Estimated by a model fitted to DFT

Pd<sub>16</sub>S<sub>7</sub>(110)/Pd<sub>3</sub>S(110) interface | surrogate r2SCAN+rVV10 | work of separation 2.7 J/m²
Ti<sub>2</sub>O(0001)/NiSb(10-10) interface | surrogate r2SCAN+rVV10 | work of separation 3 J/m²
I-4 Ni3P(110) on Pnnm RuSb2(010) | surrogate r2SCAN+rVV10 (remark: this method failed a lab check: work of separation) | work of separation 2 J/m²
AuSn<sub>4</sub>(001)/Si(111) interface | surrogate r2SCAN+rVV10 (remark: this method failed a lab check: work of separation) | work of separation 2 J/m²
Cu(100)/TiNiSn(110) interface | surrogate r2SCAN+rVV10 (remark: this method failed a lab check: work of separation) | work of separation 3.1 J/m²
V<sub>2</sub>AlC(0001)/Rb<sub>2</sub>S<sub>3</sub>(110) interface | surrogate r2SCAN+rVV10 (remark: this method failed a lab check: work of separation) | work of separation 1.9 J/m²
V<sub>3</sub>Si(100)/LaSb(100) interface | surrogate r2SCAN+rVV10 | work of separation 2.6 J/m²
I4/mmm Pa(101) on Pnma TiSi(001) | surrogate r2SCAN+rVV10 | work of separation 3.6 J/m²
Ni<sub>3</sub>C(10-14)/CdTe(110) interface | surrogate r2SCAN+rVV10 (remark: this method failed a lab check: work of separation) | work of separation 2.2 J/m²
CuPd(110) on TiSi-ended Ti5Si3(10−11) (Mn5Si3 structure) | surrogate r2SCAN+rVV10 (remark: this method has passed no lab check, and failed one on pairs that react) | work of separation 3.8 J/m²
Ni<sub>3</sub>Ge(100)/LiF(100) interface | surrogate r2SCAN+rVV10 (remark: this method failed a lab check: work of separation) | work of separation 0.6 J/m²
Fd-3m PrPt2(110) on Pm-3m CsBr(110) | surrogate r2SCAN+rVV10 (remark: this method failed a lab check: work of separation) | work of separation 0.7 J/m²